Calculated results with some random noise added

When Ta on the Hf site next to an interstitial N atom in monoclinic HfO2 is calculated with approximate DFT-HSE06 (remark: Ta_Hf–N_i can rearrange into a lower defect), the transition level above valence band (-3/-4) is 6.08 eV. We ran approximate DFT-HSE06 on N on O's site next to Zr on Al's site in α-Al2O3 (R-3c) and found that its transition level above valence band (0/-1) is 6.91 eV.